{"formula": "a-Si0.56Al0.3Sr0.14O1.397N0.209", "xc": "ML-r²SCAN", "remark": "a learned potential made the glass", "formation energy [eV/atom]": -2.78}
{"formula": "amorphous 74.5ZrO2–19.1TiO2–6.4Al2O3 (mol%)", "xc": "ML-r²SCAN", "remark": "a learned potential made the glass", "static dielectric constant": 22.7}
{"formula": "SrTe(100) grown on BaSnO3(110)", "xc": "ML-r2SCAN+rVV10 with HSE06 band edges", "valence offset (film less substrate) [eV]": 2.68}
{"formula": "Mn (manganese metal)", "sg": "Fm-3m, #225", "case": "Cu at infinite dilution", "xc": "ML-r²SCAN", "heat of solution from its element [eV]": 0.03}
{"formula": "amorphous As88Sc12 oxynitride with 6% N", "xc": "ML-r²SCAN", "remark": "a learned potential made the glass", "formation energy [eV/atom]": -1.92}
{"formula": "K2VSi4Au3O10", "sg": "P21", "xc": "ML-r²SCAN", "bulk modulus [GPa]": 43.3}
{"formula": "amorphous Ta54La23Sc14Nb9 oxide", "xc": "ML-r2SCAN+rVV10", "remark": "a learned potential made the glass", "density [g/cm³]": 6.87}
{"formula": "TaNb2N5", "sg": "Cmc2_1, #36", "case": "(110) surface plane", "xc": "ML-r²SCAN", "ionization potential [eV]": 5.83}
{"formula": "EuBr2 (europium dibromide)", "sg": "Pnma, #62", "case": "(011) surface plane, from the bulk band edges", "xc": "ML-r2SCAN+rVV10", "ionization potential [eV]": 4.08}
{"formula": "HfW2Mn9", "sg": "R-3m, #166", "xc": "ML-r²SCAN", "predicted band gap [eV]": 0.00}
{"formula": "SrNb2O4", "sg": "Pbcm, #57", "case": "N replacing O (N_O)", "xc": "ML-HSE", "remark": "further charges may be stable", "transition level above valence band (0/-1) [eV]": 0.06}
{"formula": "Nd5Ni6Al11", "sg": "Cmmm, #65", "case": "neutral Ni-site vacancy (V_Ni), in the nickel-rich limit", "xc": "ML-r²SCAN", "defect formation energy [eV]": 1.53}
{"formula": "Cu2WO4", "sg": "I-42m, #121", "case": "W on the O site (W_O), growth conditions most conducive to defect formation", "xc": "ML-r2SCAN+rVV10 with HSE06 band edges", "remark": "further charges may be stable", "formation energy with Fermi level in mid gap [eV]": 7.80}
{"formula": "Mg3CdTa2O9", "sg": "P-3m1, #164", "case": "(01-12) surface plane, from the bulk band edges", "xc": "ML-HSE", "ionization potential [eV]": 7.49}
{"formula": "monolayer PtS2 on TaS2", "xc": "ML-r2SCAN+rVV10 with HSE06 band edges", "remark": "this method failed a lab check", "electron barrier [eV]": 1.71}
{"formula": "interface of Al0.1875Ga0.8125As0.375P0.625 with Zn0.0625Mg0.9375S, (110) orientation, at the in-plane lattice constant of GaAs", "xc": "ML-HSE06 with spin–orbit coupling", "remark": "this method failed a lab check", "electron barrier from the first layer into the second [eV]": 0.20}